crystal & symmetry & system & theory & remark & transition level above valence band (+1/0) [eV] \\
\hline
scheelite-type NaNdMo$_{2}$O$_{8}$ & - & O self-interstitial (O$_{\mathrm{i}}$) & ML-DD-RSH-CAM & further charges may be stable; 4f levels left out & 2.36 \\
triclinic HfTe$_{4}$Cl$_{6}$ & #2 & Cr-for-Hf substitution (CrHf) & ML-DD-RSH-CAM & further charges may be stable & 0.01 \\
orthorhombic YVO$_{4}$ & #63 & F-for-O substitution (F$_{\mathrm{O}}$) & ML-hybrid DFT (HSE06) & further charges may be stable & 3.18 \\
triclinic Li$_{4}$WO$_{5}$ & #2 & Mg-for-Li substitution (MgLi) & ML-hybrid DFT (HSE06) & further charges may be stable & 4.08 \\